ML estimates for possibly hypothetical materials (not calculations).

compound & space group & theory & remark & result \\
\hline
copper(II) chromate(001) surface & P2$_1$/m & ML-r²SCAN+U+rVV10 & - & ionization potential 8.44 eV \\
Ga$_{0.375}$In$_{0.625}$As–AlSb heterointerface, coherently strained to (001)-oriented InP & - & ML-HSE06 + SOC & this method failed a lab check & valence band step from AlSb to In$_{0.625}$Ga$_{0.375}$As -0.42 eV \\
Sn$_3$AuBa(101) surface & I4mm & ML-r2SCAN & - & vacuum work function 2.91 eV \\
CdSe/MgSe on Zn0.5625Mg0.4375Te(001) & - & ML-HSE06 + SOC & this method failed a lab check & valence band step from MgSe to CdSe 0.67 eV \\